Estimates for ideal, clean interfaces

When tetragonal Y$_2$BiO$_2$(101) on top of tetragonal Ir$_3$Si(001) is calculated with ML-estimated r2SCAN+rVV10, the work of separation is 2.3 J/m².

When tetragonal Nb$_3$Si$_2$(110) on top of face-centered cubic Al(110) is calculated with ML-estimated r2SCAN+rVV10, the work of separation is 3.6 J/m².

We ran ML-estimated r2SCAN+rVV10 on Pnma NiGe(011) on P21/m NbSe3(10-1) and found that its work of separation is 0.7 J/m².

When R-3 BaSnF6(10-10) on Pa-3 SrN2O6(100) is calculated with ML-estimated r2SCAN+rVV10, the work of separation is 0.6 J/m².

We ran ML-estimated r2SCAN+rVV10 on cubic TiRu(111) on top of cubic TiC(100) and found that its work of separation is 3.4 J/m².

When rhombohedral KNdTe$_2$(10$\bar{1}$4) on top of cubic RbCl(110) is calculated with ML-estimated r2SCAN+rVV10, the work of separation is 0.4 J/m².

We ran ML-estimated r2SCAN+rVV10 on monoclinic Nb$_2$Se$_3$(10$\bar{1}$) on top of hexagonal GaN(10$\bar{1}$0) (remark: this method failed a lab check: work of separation) and found that its work of separation is 0.6 J/m².

We ran ML-estimated r2SCAN+rVV10 on cubic SrMg(110) on top of orthorhombic YFeO$_3$(100) (remark: this method failed a lab check: work of separation) and found that its work of separation is 2 J/m².